These calculated values have been blurred a little, so none is exact

compound	symmetry	system	theory	remark	result
low quartz (silica)	-	pair made of a substitutional Mg impurity at the Si site and a substitutional S impurity at the O site	approximate hybrid DFT (HSE06)	-	transition level above valence band (+2/0) 3.19 eV
monoclinic ordered Hf$_{0.5}$Zr$_{0.5}$O$_2$	Pc, monoclinic	pair made of a substitutional C impurity at the O site and a substitutional Y impurity at the Zr site, ordered alloy	approximate hybrid DFT (HSE06)	the host may rearrange around C_O–Y_Zr(+3)	transition level below conduction band (+3/+2) 2.92 eV
beta-Ga2O3	C2/m	Li on Ga's site next to Zn on Ga's site	approximate hybrid DFT (HSE06)	-	binding energy (positive if they attract) (between neutral defects) 0.91 eV
diamond-cubic Ge	Fd-3m	P on Ge's site next to S on Ge's site	approximate hybrid DFT (HSE06)	-	binding energy (positive if they attract) (between neutral defects) 0.56 eV
4H-silicon carbide	P6$_3$mc, hexagonal	substitutional Ga impurity at the Si site	approximate hybrid DFT (HSE06)	-	transition level above valence band (0/-1) -0.27 eV
2H-MoS2	P63/mmc	C on S's site next to N on S's site	approximate hybrid DFT (HSE06)	C_S–N_S(-3) has its parts in two layers; at or just beyond a band edge in HSE06	transition level above valence band (-1/-3) 1.75 eV
α-alumina	R$\bar{3}$c, rhombohedral	pair made of a substitutional C impurity at the Al site and a substitutional Ga impurity at the Al site	approximate hybrid DFT (HSE06)	-	transition level above valence band (+3/+2) -0.27 eV
diamond cubic Si	Fd-3m	Ge on Si's site next to interstitial Na	approximate hybrid DFT (HSE06)	-	binding energy (positive if they attract) (Fermi level at the valence band's top) -0.14 eV
baddeleyite-type hafnium oxide	-	pair made of a substitutional Al impurity at the Hf site and a substitutional Sr impurity at the Hf site	approximate hybrid DFT (HSE06)	the host may rearrange around Al_Hf–Sr_Hf(-1); the host may rearrange around Sr_Hf(0)	binding energy (positive if they attract) (Al_Hf(-1) + Sr_Hf(0) → Al_Hf–Sr_Hf(-1)) 2.23 eV
gallium nitride	-	pair made of a substitutional As impurity at the N site and a substitutional In impurity at the Ga site	approximate hybrid DFT (HSE06)	-	binding energy (positive if they attract) (between neutral defects) -0.1 eV
2H-tungsten disulfide	-	pair made of a substitutional N impurity at the S site and a vacant W site	approximate hybrid DFT (HSE06)	N_S–v_W(-3) may not be converged	transition level below conduction band (-2/-3) 0.14 eV
magnesium oxide	-	migration of the F interstitial, q=-1	approximate hybrid DFT (HSE06)	-	migration barrier (in all three dimensions) 1.17 eV